Estimates from a network trained on simulations for materials that may not exist (not first-principles results).

ML-r2SCAN gives TmNi4Ga (F-43m) a room-temperature resistivity of 35.2 micro-ohm cm.
ML-r²SCAN with HSE06 band edges predicts that the interface between Ca and 4H-SiC(0001) (remark: this method failed a lab check) has a barrier height Φ_Bn of 1.23 eV.
ML-PBEsol predicts that Zr₃TlC (#63) has an estimated band gap of 0.00 eV.
an ML model of a dielectric-dependent hybrid + SOC predicts that the β-Al₀.₂₅In₀.₂₅Ga₁.₅O₃–β-Al₁.₂₅In₀.₅Ga₀.₂₅O₃ heterointerface, (001) orientation, at the in-plane lattice constant of β-AlGaO₃ (remark: this method failed a lab check) has a VBO (β-Al₀.₂₅In₀.₂₅Ga₁.₅O₃ relative to β-Al₁.₂₅In₀.₅Ga₀.₂₅O₃) of 0.09 eV.
ML-r2SCAN predicts that the interface between Mo₂B and Cd₂SeTe(001) has an interfacial energy of 1.59 J/m².
ML-r2SCAN predicts that La₃B₂ (#148) has a modulus of rigidity of 14.9 GPa.
ML-r2SCAN predicts that Hf2Si on Cd2SeTe(001) has an interfacial energy of 0.31 J/m².
ML-r²SCAN+rVV10 predicts that the Mg(0001)–Si-terminated Mo₅Si₃(110) interface (remark: this method failed a lab check) has an interfacial cleavage energy of 1.93 J/m².
ML-r2SCAN predicts that Pr₃CdN (#221) has an incompressibility of 71 GPa.
ML-r²SCAN+rVV10 gives 1L α-In₂Se₃ (tetrahedral In down) supported on Rh(110) an unrelaxed work of separation W_sep of 2.82 J/m².
ML-r²SCAN+rVV10 predicts that K₂MnZr₂S₆ (#12) has a m_e* of 1.13 m₀.
ML-r2SCAN predicts that (ZrO₂)₀.₇₂(BaO)₀.₁₆(SiO₂)₀.₁₂ glass (remark: a learned potential made the glass) has a static k value of 18.5.